These calculated values have been blurred a little, so none is exact

compound; symmetry; system; theory; remark; result
zincblende BN; -; Ru_{i} migration, +1 charge state, unpaired electrons: 1; approximate r²SCAN; -; migration barrier (in all three dimensions) 2.33 eV
bixbyite In2O3; -; diffusion of O-site C via O vacancies, neutral; approximate HSE; r2SCAN's barrier changed by -0.36 eV from the smaller supercell to the larger, so it may not be converged in the cell's size; migration barrier (at least along [1 1 1]) 2.33 eV
MgO; -; diffusion of O-site N via O vacancies, +1 charge state; approximate r²SCAN; -; migration barrier (in all three dimensions) 2.68 eV
hexagonal La2O3; -; B_{i} migration, +3 charge state; approximate HSE; The lowest form's or the saddle's largest moves, in the smaller cell and then in HSE06, add up to over 0.8 Å, so HSE06's value is less sure; migration barrier (within the (0 0 1) plane) 1.3 eV
GaN; -; diffusion of Ga-site Zr via Ga vacancies, -2 charge state; approximate HSE; -; migration barrier (in all three dimensions) 2.77 eV
bulk 2H-WSe2; -; H_{i} migration, +1 charge state; approximate r²SCAN; -; migration barrier (within the (0 0 1) plane) 1.5 eV
ordered zincblende Si0.5Ge0.5; -; P_{i} migration, +1 charge state; approximate HSE; -; migration barrier (in all three dimensions) 0.61 eV
bixbyite Y2O3; -; Ar_{i} migration, neutral; approximate HSE; -; migration barrier (in all three dimensions) 1.75 eV
GaP; -; He_{i} migration, neutral; approximate HSE; -; migration barrier (in all three dimensions) 0.75 eV
Al2O3; C2/m; Ta migration by the interstitial mechanism, θ-phase, charge +5; approximate r²SCAN; "r2SCAN's barrier changed by +0.77 eV from the smaller supercell to the larger, so it may not be converged in the cell's size; In r2SCAN a form with the displaced host atom further from the guest, or the host further rearranged, lies up to 0.3 eV below the lowest compact form; The r2SCAN search in 240 sites also met a path whose top is at only about 2.1 eV"; migration barrier (along [0 1 0]) 2.17 eV
GaAs; -; diffusion of Ga-site Fe via Ga vacancies, -3 charge state, unpaired electrons: 5; approximate r²SCAN; -; migration barrier (in all three dimensions) 1.51 eV
InP; -; S_{i} migration, neutral; approximate HSE; -; migration barrier (in all three dimensions) 0.88 eV
SiO2; P3221; Zr migration by the interstitial mechanism, α-quartz, charge +2, unpaired electrons: 2; approximate HSE; -; migration barrier (along [0 0 1]) 0.04 eV
anatase TiO2; -; Br_{i} migration, -1 charge state; approximate HSE; -; migration barrier (within the (0 0 1) plane) 0.83 eV
BAs; F-43m; Pd migration by the interstitial mechanism, zinc-blende, charge 0; approximate r²SCAN; -; migration barrier (in all three dimensions) 0.8 eV
4H-SiC; -; Al_{i} migration, +3 charge state; approximate r²SCAN; -; migration barrier (within the (0 0 1) plane) 2.09 eV
tetragonal SrTiO3; -; diffusion of O-site Cl via O vacancies, +3 charge state; approximate r²SCAN; The guest and the vacancy have formal charges of one sign, so they may repel, and be kept together only by the definition; migration barrier (in all three dimensions) 0.65 eV
β-Ga2O3; -; Co_{i} migration, +1 charge state, unpaired electrons: 2; approximate HSE; -; migration barrier (along [0 1 0]) 0.18 eV
ordered ferroelectric Hf0.5Zr0.5O2; -; Si_{i} migration, +4 charge state; approximate r²SCAN; -; migration barrier (along [1 0 0]) 1.53 eV
bixbyite Sc2O3; -; Ni_{i} migration, +2 charge state, unpaired electrons: 2; approximate r²SCAN; -; migration barrier (in all three dimensions) 2.18 eV
Mo; -; C_{i} migration; approximate r²SCAN; -; migration barrier (in all three dimensions) 1.25 eV
zircon-type ZrSiO4; -; N_{i} migration, -3 charge state; approximate r²SCAN; -; migration barrier (in all three dimensions) 1.3 eV
orthorhombic YF3; -; Be_{i} migration, +2 charge state; approximate HSE; -; migration barrier (along [0 1 0]) 0.42 eV